Estimates for ideal, clean interfaces

We ran surrogate r²SCAN+rVV10 on cubic YZn (110) on top of TiSi<sub>2</sub> (021) (Cmcm) and found that its work of separation is 3 J/m². We ran surrogate r²SCAN+rVV10 on trigonal Ti<sub>6</sub>O (0001) on top of body-centered cubic Mo (110) and found that its work of separation is 5.5 J/m².